| crystal | symmetry | system | theory | remark | defect formation enthalpy with the Fermi energy at midgap [eV] |
|---|---|---|---|---|---|
| ZnSnP14 | Pnma | P-site C (C_{P}), at the chemical potential limit most favorable to the defect | ML-r2SCAN with HSE06 band edges | further charges may be stable | 1.78 |